In0.1875Al0.8125Sb/In0.625Al0.375Sb on In0.375Al0.4375Ga0.1875Sb(001); ML-HSE06 + spin-orbit coupling (remark: this method failed a lab check); ΔEc (In0.625Al0.375Sb relative to In0.1875Al0.8125Sb): -0.35 eV
interface of InN with AlxGa1−xN (x = 0.375) on Al0.1875Ga0.8125N(10−10); ML-HSE06 + spin-orbit coupling (remark: this method failed a lab check); ΔEc (Al0.375Ga0.625N relative to InN): 1.58 eV
interface of InxGa1−xAs (x = 0.25) with AlP on Ge(110); ML-HSE06 + spin-orbit coupling (remark: this method failed a lab check); ΔEc (AlP relative to In0.25Ga0.75As): 0.00 eV
Hg0.1875Zn0.8125S0.8125Te0.1875/Cd0.1875Mg0.8125S on Si0.25Ge0.75(001); ML-HSE06 + spin-orbit coupling (remark: this method failed a lab check); ΔEc (Cd0.1875Mg0.8125S relative to Hg0.1875Zn0.8125S0.8125Te0.1875): 0.62 eV
interface of Si1−xGex (x = 0.1875) with Si1−xGex (x = 0.53125) on Si(001); ML-HSE06 + spin-orbit coupling (remark: this method failed a lab check); ΔEc (Si0.46875Ge0.53125 relative to Si0.8125Ge0.1875): 0.13 eV
interface of Si with Al0.1875Ga0.8125As0.5P0.375Sb0.125 on Zn0.6875Cd0.3125S(110); ML-HSE06 + spin-orbit coupling (remark: this method failed a lab check); ΔEc (Al0.1875Ga0.8125As0.5P0.375Sb0.125 relative to Si): 0.48 eV
interface of In0.3125Al0.375Ga0.3125As with Al0.9375Ga0.0625As0.3125Sb0.6875 on InP(001); ML-HSE06 + spin-orbit coupling (remark: this method failed a lab check); ΔEc (Al0.9375Ga0.0625As0.3125Sb0.6875 relative to In0.3125Al0.375Ga0.3125As): 0.50 eV
interface of InP with In0.3125Al0.1875Ga0.5As on AlAs0.75Sb0.25(001); ML-HSE06 + spin-orbit coupling (remark: this method failed a lab check); ΔEc (In0.3125Al0.1875Ga0.5As relative to InP): 0.02 eV
interface of Ge1−xSnx (x = 0.09375) with Si0.21875Ge0.75Sn0.03125 on ZnSe(001); ML-HSE06 + spin-orbit coupling (remark: this method failed a lab check); ΔEc (Si0.21875Ge0.75Sn0.03125 relative to Ge0.90625Sn0.09375): 0.12 eV
interface of InxGa1−xN (x = 0.3125) with In0.3125Al0.625Ga0.0625N on In0.125Al0.875N(10−10); ML-HSE06 + spin-orbit coupling (remark: this method failed a lab check); ΔEc (In0.3125Al0.625Ga0.0625N relative to In0.3125Ga0.6875N): 0.52 eV
interface of Zn0.5625Cd0.4375Se0.75Te0.25 with In0.125Al0.125Ga0.75Sb on GaSb(001); ML-HSE06 + spin-orbit coupling (remark: this method failed a lab check); ΔEc (In0.125Al0.125Ga0.75Sb relative to Zn0.5625Cd0.4375Se0.75Te0.25): 0.36 eV
In0.5Ga0.5As0.9375Sb0.0625/In0.25Ga0.75As on GaAs(001); ML-HSE06 + spin-orbit coupling (remark: this method failed a lab check); ΔEc (In0.25Ga0.75As relative to In0.5Ga0.5As0.9375Sb0.0625): 0.13 eV